Formula & Symmetry & System & Method & Remark & Result \\
\hline
SiAs2 & Pbam & C on As's site & ML-HSE06 hybrid DFT & further charges may be stable & (0/−1) level relative to the valence band maximum 0.35 eV \\
bismuth magnesium gallium sulfide (BiMgGaS$_{4}$) & P4/nnc & (100) face & ML-r2SCAN+rVV10 & - & E$_{vac}$ − E$_{VBM}$ 6.63 eV \\
indium phosphide–GaAsSb (Sb content 37.5%) heterointerface grown on In$_{0.235}$Ga$_{0.765}$As(001) & - & - & ML-HSE06 + spin-orbit coupling & this method failed a lab check & valence band offset E$_{v}$(InP) − E$_{v}$(GaAs$_{0.625}$Sb$_{0.375}$) -0.77 eV \\
CoP$_{2}$ (cobalt diphosphide) & P2$_{1}$/c & (001) face & ML-r2SCAN meta-GGA & - & surface energy 1.39 J/m2 \\
Zn0.25Cd0.75Se/Al0.8125Ga0.1875Sb on GaSb(001) & - & - & ML-HSE06 + spin-orbit coupling & this method failed a lab check & valence band offset E$_{v}$(Zn$_{0.25}$Cd$_{0.75}$Se) − E$_{v}$(Al$_{0.8125}$Ga$_{0.1875}$Sb) -1.16 eV \\
LuMn$_{4}$Sn$_{4}$Pd$_{2}$Pb$_{2}$ & P6/mmm & - & ML-DFT (PBEsol) & - & bulk modulus B 98 GPa \\
Mn$_{2}$InGa$_{5}$Fe$_{6}$ intermetallic & P4/mmm & - & ML-r2SCAN meta-GGA & - & formation energy -0.03 eV per atom \\
SrZnOSe & P3 & - & ML-r2SCAN meta-GGA & without LO-TO splitting & highest phonon wavenumber at q = 0 (without LO–TO splitting) 594 cm⁻¹ \\
ThUIn$_{2}$CoBr$_{2}$Cl$_{10}$ & P-1 & - & ML-r2SCAN+U+rVV10 & - & average electron effective mass 27.5 m0 \\
amorphous Sb7Al10Se55Te28 & - & - & ML-r2SCAN+D3 & a learned potential made the glass & predicted band gap excluding tail states 1.10 eV \\
a-Zr$_{0.9}$Sr$_{0.1}$O$_{1.9}$/InAlAs$_{2}$ interface & - & - & ML-r2SCAN with hybrid band edges & a learned potential made the glass; this method failed a lab check & conduction band offset (barrier for electrons) 1.44 eV \\
Pd on GaN(0001) & - & - & ML-r2SCAN with HSE06 band edges & this method failed a lab check & barrier height Φ$_{Bn}$ 1.47 eV \\
a-Sc$_{2}$Ti$_{2}$O$_{7}$/gallium nitride interface & - & - & ML-r2SCAN with hybrid band edges & a learned potential made the glass; this method failed a lab check & conduction band offset (barrier for electrons) 0.99 eV \\
AlAsP (P content 12.5%)–InAlAs (In content 68.75%) heterointerface grown on GaSb(001) & - & - & ML-HSE06 + spin-orbit coupling & this method failed a lab check & valence band offset E$_{v}$(AlAs$_{0.875}$P$_{0.125}$) − E$_{v}$(In$_{0.6875}$Al$_{0.3125}$As) -0.13 eV \\
BaLaO3 & P21/c & (111) surface & ML-r2SCAN meta-GGA & - & E$_{vac}$ − E$_{VBM}$ 4.32 eV \\
Pd$_{3}$Pb gate electrode on a-ZrO$_{2}$ & - & - & ML-r2SCAN meta-GGA & a learned potential made the glass & rigid work of separation 0.62 J/m2 \\
K2Tl2Fe2O5 & P-4b2 & - & ML-r2SCAN meta-GGA & - & electronic dielectric permittivity ε$_{el}$ (r2SCAN meta-GGA) 4.72 \\
La$_{13}$Ag$_{2}$ intermetallic & P-1 & - & ML-r2SCAN meta-GGA & without LO-TO splitting & highest phonon wavenumber at q = 0 (without LO–TO splitting) 129 cm⁻¹ \\
AlAsP (P content 31.25%)–aluminum arsenide heterointerface grown on InP(001) & - & - & ML-HSE06 + spin-orbit coupling & this method failed a lab check & conduction band offset E$_{c}$(AlAs) − E$_{c}$(AlAs$_{0.6875}$P$_{0.3125}$) 0.16 eV \\
Cs$_{2}$Zr$_{2}$ScSn$_{5}$Se$_{9}$(001) surface & Pmmm & - & an ML model of the study of adsorption in HSE06 (starting from r2SCAN's structures) & - & C adsorption energy (HSE06) 4.74 eV \\
amorphous Fe31Ni54B15 & - & - & ML-r2SCAN meta-GGA & a learned potential made the glass; the modulus is about 15% above a fully relaxed glass's & modulus of elasticity 138 GPa \\
Nd$_{2}$TeO$_{6}$ & P2/c & - & ML-r2SCAN meta-GGA & - & ε$_{inf}$ 3.92 \\
Mn$_{2}$Au$_{4}$InGa intermetallic & P4/mmm & (112) face & ML-RPBE & - & C adsorption energy (RPBE) 3.64 eV \\
La$_{6}$PtGa$_{2}$Pd intermetallic & R3 & - & ML-r2SCAN meta-GGA & - & bulk modulus B 46.7 GPa \\